At the ML-r2SCAN level, BaAc2Y2S7 [P-1] shows a longitudinal sound velocity of 4.47 km s⁻¹.

According to ML-r2SCAN, SbAu2 [Fd-3m] has a longitudinal sound velocity of 3.16 km s⁻¹.

According to ML-r2SCAN, Ta₆Mo₂Fe [C2/m] has a longitudinal sound velocity of 4.71 km s⁻¹.

At the ML-r2SCAN level, Sc2IrIn3 [P-3m1] shows a longitudinal sound velocity of 4.16 km s⁻¹.

According to ML-r2SCAN, Zr₃Fe₂Pd₂Mg₄ [Pm] has a longitudinal sound velocity of 4.84 km s⁻¹.

At the ML-r2SCAN+rVV10 level, Y₄Bi₆SbAs₉ [Fmmm] shows a longitudinal sound velocity of 3.71 km s⁻¹.

According to ML-r2SCAN, Mg3Zr5 [Cmmm] has a longitudinal sound velocity of 4.82 km s⁻¹.

According to ML-r2SCAN, W₂RhPd [Cm] has a longitudinal sound velocity of 5.30 km s⁻¹.

According to ML-r2SCAN, Ca₂PdIn [P4/mmm] has a longitudinal sound velocity of 3.78 km s⁻¹.

According to ML-r2SCAN, CaBOF₃ [P2₁/c] has a longitudinal sound velocity of 6.10 km s⁻¹.

According to ML-r2SCAN+rVV10, MgH₁₁C₁₃ClO₈ [Pbcm] has a longitudinal sound velocity of 4.38 km s⁻¹.

According to ML-r2SCAN, Ba₂GeSe₃ [Cc] has a longitudinal sound velocity of 3.20 km s⁻¹.

According to ML-r2SCAN, sodium bismuth fluoride (NaBiF₄) [I4₁/amd] has a longitudinal sound velocity of 4.14 km s⁻¹.

At the ML-r2SCAN level, Ni5Zn2B2 [P-1] shows a longitudinal sound velocity of 5.95 km s⁻¹.

According to ML-r2SCAN, Ge₂Pd₃O₈ [C2/m] has a longitudinal sound velocity of 5.27 km s⁻¹.

According to ML-r2SCAN, Cs₂U₂W₂O₁₃ [P1̄] has a longitudinal sound velocity of 3.11 km s⁻¹.

At the ML-r2SCAN level, Y₄HfP₅ [I4/mmm] shows a longitudinal sound velocity of 6.10 km s⁻¹.

According to ML-r2SCAN, Mg₇ZnIn₄N₄ [P3m1] has a longitudinal sound velocity of 4.98 km s⁻¹.

According to ML-r2SCAN, V5RuSi2 [P-4m2] has a longitudinal sound velocity of 7.86 km s⁻¹.

According to ML-r2SCAN+rVV10, AgSbTeSe [R3m] has a longitudinal sound velocity of 3.17 km s⁻¹.

At the ML-r2SCAN+U level, BaSrMg₂Ni₂P₄O₁₆ [P1̄] shows a longitudinal sound velocity of 6.26 km s⁻¹.

According to ML-r2SCAN+rVV10, Mn₂ZrSe₆ [C2/m] has a longitudinal sound velocity of 3.28 km s⁻¹.

At the ML-r2SCAN+rVV10 level, Ba2Sr4Bi4Sb3 [P1] shows a longitudinal sound velocity of 2.99 km s⁻¹.

According to ML-r2SCAN, La₈AuGe₅ [I4̄] has a longitudinal sound velocity of 3.48 km s⁻¹.